| Formula | Space group | Method | Remark | Estimated band gap [eV] |
|---|---|---|---|---|
| GaTlO3 | P6322 | ML-GW (G0W0 from r2SCAN) | - | 1.47 |
| Ba2 H2 O2 Pb4 Se5 | #5 | ML-HSE | - | 1.33 |
| antifluorite Na2O | - | ML-DD-r2SCANH with spin-orbit coupling | - | 5.52 |
| Bi1 Te3 Y1 | #11 | ML-DD-r2SCANH with spin-orbit coupling | - | 1.22 |
| In35 Mg1 P21 S21 Se1 | #2 | ML-HSEsol | - | 1.72 |
| Ag1 Au4 Pt1 | #12 | ML-HSE | - | 0.00 |
| Ba1 Hf2 P4 Ti5 | #157 | ML-HSE | - | 0.00 |
| Co4 S6 Se1 | #9 | ML-DD-r2SCANH with spin-orbit coupling | - | 0.53 |
| CsAl(CS3)2 | R-3 | ML-HSE | - | 3.16 |
| Nd1 O2 V1 | #166 | ML-HSE | 4f levels left out | 0.54 |
| Ag2 Pb1 S2 | #159 | ML-HSE | - | 1.53 |
| Br1 Cl7 Ge2 Hf1 S1 | #19 | ML-G0W0 with spin-orbit coupling | - | 5.36 |
| K3 O6 Sb2 Sc1 | #164 | ML-HSE | - | 3.71 |
| Ge3 H18 N3 Na3 O9 S3 | #148 | ML-HSE | - | 4.40 |
| Hf1 Ti5 | #189 | ML-HSE | - | 0.00 |
| B1 In3 Np1 S10 Tl4 | #166 | ML-HSE | - | 1.34 |
| As2 Cs2 Mg1 Na2 | #4 | ML-HSE | - | 1.20 |
| As1 Br9 Cd2 Nb2 Rb2 | #2 | ML-HSE | - | 1.32 |
| Au1 Cs2 F4 | #123 | ML-HSE | - | 2.85 |
| Al4 O12 Si3 | #2 | ML-HSE | - | 7.16 |
| LaBi6SbS12 | P21/m | ML-HSE | - | 1.69 |
| Ag2 Se3 Si1 Sn1 Te1 | #1 | ML-HSE06+D3 | - | 1.48 |
| H6 Ir1 Rb1 Sr1 | #216 | ML-HSE | - | 4.61 |
| FeCoAs3Te | P21 | ML-HSE | - | 0.85 |
| Al2 Ca1 O4 | #10 | ML-DD-r2SCANH with spin-orbit coupling | - | 8.44 |
| NiSmF6 | C2/m | ML-HSE | 4f levels left out | 3.13 |
| Al1 Ba2 N3 Ni1 | #61 | ML-HSE | - | 2.12 |
| Al1 Ge7 Ir8 Ta9 Tl2 | #119 | ML-HSE | - | 1.13 |
| Al2 Cd2 F12 Li1 Na1 | #149 | ML-HSE | - | 7.25 |
| B4 Ca1 Mg1 O28 Ra4 Si8 | #8 | ML-PBE0 | - | 7.21 |
| Cs5Mg4Pt2C4I5 | C2 | ML-HSE | - | 1.53 |
| Lu2 Mg5 O8 | #139 | ML-HSE | - | 5.02 |